Estimates, from a fitted model

# ML-estimated lattice component of the thermal conductivity [W/(m K)]; ML-estimated atomic volume Ω [Å³]; ML-estimated bulk modulus K [gigapascals]; ML-estimated Young's modulus [GPa]
SCd2Sb2: 1.52 28.8 47.6 45.4
TiAlRu2: 15.2 13.95 226 287
NdNbTe: 4.51 25.3 73 91
O10H8Cl: 1.99 9.85 14.7 17.4
Ru3Ge0.9P0.1: 4.13 13.69 269 271
Hf5GaIn3: 3.47 21.1 111 161
CrAgPd2: 3.93 15.26 138 139
Fe0.51Co0.49As2: 12.2 15.39 137 240